Estimated by a model fitted to DFT

- Cu (100)/CaCN2 (01-12): ML-predicted r2SCAN+rVV10 (remark: this method failed a lab check: work of separation) work of separation 0.9 J/m²
- ScSe (100)/PbI2 (0001) [4H polytype]: ML-predicted r2SCAN+rVV10 (remark: this method failed a lab check: work of separation) work of separation 0.4 J/m²
- I4/mcm Ir3Si(001) on Fm-3m InTe(111): ML-predicted r2SCAN+rVV10 work of separation 2.5 J/m²
- Al (001)/MgF2 (101) interface: ML-predicted r2SCAN+rVV10 (remark: this method failed a lab check: a work of adhesion's change between two substrates) work of separation 0.3 J/m²
- Ru (0001)/TaSe3 (001): ML-predicted r2SCAN+rVV10 work of separation 2.1 J/m²
- YIr2 (100)/Pt2Ge (10-10): ML-predicted r2SCAN+rVV10 work of separation 3.6 J/m²
- Cu (100)/InBr (110): ML-predicted r2SCAN+rVV10 (remark: this method failed a lab check: work of separation) work of separation 0.9 J/m²
- Ni2In3 (0001)/ZrSe2 (0001): ML-predicted r2SCAN+rVV10 (remark: this method failed a lab check: work of separation) work of separation 0.6 J/m²
- P42/mnm V8N(100) on Fm-3m Cs2ZrCl6(110): ML-predicted r2SCAN+rVV10 (remark: this method failed a lab check: work of separation) work of separation 0.8 J/m²
- Fm-3m Al(111) on Immm Ti3B4(001): ML-predicted r2SCAN+rVV10 work of separation 2.9 J/m²
- trigonal La2O3 (01-11)/CaMg2As2 (0001): ML-predicted r2SCAN+rVV10 work of separation 1.1 J/m²
- CuAu3 (110)/tetragonal GeO2 (110): ML-predicted r2SCAN+rVV10 (remark: this method failed a lab check: work of separation) work of separation 1.1 J/m²
- β-Co (100)/KHgF3 (110): ML-predicted r2SCAN+rVV10 (remark: this method failed a lab check: work of separation) work of separation 1.8 J/m²
- cubic La (111)/IrO2 (100): ML-predicted r2SCAN+rVV10 work of separation 5.4 J/m²
- Mg (10-11)/Ni5Ge3 (110): ML-predicted r2SCAN+rVV10 work of separation 2.4 J/m²
- Cu (111)/zinc-blende BN (111)B: ML-predicted r2SCAN+rVV10 (remark: this method failed a lab check: work of separation) work of separation 2.1 J/m²
- FeNi3 (110)/Ti3AlC (110): ML-predicted r2SCAN+rVV10 work of separation 4.6 J/m²
- I4/mcm Co2B(101) on Im-3m Cr(100): ML-predicted r2SCAN+rVV10 work of separation 3.9 J/m²
- Ni (100)/NbSi2 (0001): ML-predicted r2SCAN+rVV10 work of separation 4.9 J/m²
- RuAl (110)/CdSnP2 (110): ML-predicted r2SCAN+rVV10 (remark: this method failed a lab check: work of separation) work of separation 2.5 J/m²
- Pt6Si5 (001)/Fe (110): ML-predicted r2SCAN+rVV10 work of separation 4.4 J/m²
- WC (10-11)/Ti2AlN (0001): ML-predicted r2SCAN+rVV10 work of separation 5 J/m²
- Pm-3m LaMg(100) on Pmc21 InGaN2(110) [wurtzite (10-10)]: ML-predicted r2SCAN+rVV10 (remark: this method failed a lab check: work of separation) work of separation 2.5 J/m²
- V3Sb (110)/Mo2C (010): ML-predicted r2SCAN+rVV10 work of separation 6.1 J/m²